Calculated results with some random noise added

[approximate HSE06] 4H-SiC, Al_Si-O_C pair: ε(0/-1) above the valence band maximum = 3.26 eV
[approximate HSE06] α-quartz SiO2, nearest-neighbour pair of an extra O atom between lattice sites and one O atom in an interstitial position: transition level above valence band (-1/-2) = 4.78 eV
[approximate HSE06] ferroelectric orthorhombic HfO2, Mg on Hf's site next to Si on Hf's site: -2/-3 charge-state transition energy above the VBM = 5.29 eV
[approximate HSE06] Hf0.5Zr0.5O2 in hafnia's polar orthorhombic form, with Hf and Zr in alternate (001) planes, W on the Hf site paired with Y in place of one Zr atom (remark: some electrons of W_Hf–Y_Zr(-4) may be the host's own): -3/-4 thermodynamic level (from VBM) = 4.55 eV
[approximate HSE06] α-Al2O3, Ca occupying one Al site in the first coordination shell of Mg occupying one Al site: 0/-1 thermodynamic level (from VBM) = 1.07 eV
[approximate HSE06] wurtzite GaN, nearest-neighbor pair of a H atom at an interstitial site and a V_Ga vacancy: transition level above valence band (-1/-2) = 1.6 eV